Neither calculated nor measured, every value below is a machine-learned model's estimate of what the named method would find. Some random noise has been added.

Method: ML-estimated r2SCAN; property: segregation energy per dopant atom; structure: Ru at an interstitial site at the BaSi/Ge(111) interface (remark: an idealized interface); value: about -2.1 eV.
At the ML-estimated r2SCAN level, the interfacial segregation energy for N on a host lattice site at the interface of Cr on Si(001) (remark: an idealized interface) is -2.0 eV.
Based on ML-estimated r2SCAN, the interface segregation energy (referenced to the dopant inside the semiconductor, negative if the best interface site attracts it) for the Sc5Sn3 (relaxed from COD 8104090)/Si(001) heterointerface hosting the Fe_i defect (remark: an idealized interface) is estimated at -1.94 eV.
For substitutional Te on the Si site where Zr2Cu meets Si(001) (remark: an idealized interface), ML-estimated r2SCAN gives the best-site segregation energy (interface minus semiconductor interior) as -2.19 eV.
Turning to substitutional Se on the Si site located at the Si(001)/Sn boundary (remark: an idealized interface), the ML-estimated r2SCAN interface segregation energy amounts to -2.4 eV.
The value we adopt for the ML-estimated r2SCAN segregation energy (dopant energy at the best interface site minus that inside the semiconductor) of an extra Pt atom between lattice sites at the Si(001) face beneath a layer of Zn (remark: an idealized interface) is -2.17 eV.
The ML-estimated r2SCAN prediction for the solute segregation energy (energy with the dopant at its preferred interface site less that with it in the semiconductor) of the Pd_i defect at the YPt3/Ge(001) interface (remark: an idealized interface) is -1.11 eV.
For a system consisting of the Ag_i defect at the NbGe2/Si(110) interface (remark: an idealized interface), the ML-estimated r2SCAN bulk-to-interface transfer energy (dopant energy at the best interface site minus that in the semiconductor) is about -2.3 eV.
